Estimates only: a machine-learned model predicted what each named method would give, and no value below is a calculation or measurement. Some random noise has been added.

The value we adopt for the ML-r2SCAN+rVV10 relaxed adhesion energy (work per area to split the interface, minimized over which surface keeps the impurity) of WB(112) (α-MoB structure) covered first with 0.17 ML of C and then with Cr(110) (remark: this method has passed no lab check, and failed one on pairs that react) is 3.8 J/m².
If you need the relaxed film-substrate work of separation for the Ir(001)/YVO4(100) (zircon structure) interface with 0.42 ML of Cr (remark: this method failed a lab check: a work of adhesion's change between two substrates), ML-r2SCAN+rVV10 gives 1.54 J/m².
Property: binding energy (positive if they attract) (between neutral defects); system: the (Ru_Sn–Mn_i) defect complex in rutile SnO2 (P42/mnm); ML-HSE value: 3.2 eV.
Here the pair binding energy (isolated defects minus complex) for neutral defects for a Sn–Ni defect pair (Sn_Hf–Ni_i) in m-hafnium oxide is given by ML-HSE as about 0.99 eV.
Method: ML-r²SCAN; property: dopant segregation energy (best interface site relative to the semiconductor interior, negative if the interface is preferred); structure: a single Cu interstitial at the interface between Y (hcp) and Ge(111) (remark: an idealized interface); value: about -2.5 eV.
The value we adopt for the ML-r²SCAN segregation energy per dopant atom of one Se atom in place of a host Ge atom at the boundary between Ge(110) and a film of Tl (remark: an idealized interface) is about -2.35 eV.
With the ML-r2SCAN+rVV10 functional, the work of adhesion (energy per area to part the interface into relaxed surfaces, leaving the impurity where the energy is lower) for Sb(0001) on Sc2O3(110) (bixbyite structure) with an amount of Ti equivalent to 1.75 ML between them (remark: this method failed a lab check: a work of adhesion's change between two substrates) works out to 0.7 J/m².
For reference, the ML-r²SCAN best-site segregation energy for the B-on-Si substitution at the interface of Si(111) with an overlayer of ReSi (remark: an idealized interface) is 0.01 eV.
We consider In occupying one Ge site at the Ru2Si (Co2Si type)/Ge(111) interface (remark: an idealized interface), for which the ML-r²SCAN interface segregation energy is -1.4 eV.
